Surrogate-model predictions

Crystal  Functional  Work of separation [J/m²]
P42/mnm CrO2(110) on Cmcm Zr3AlN(021)  estimated r2SCAN+rVV10  4.5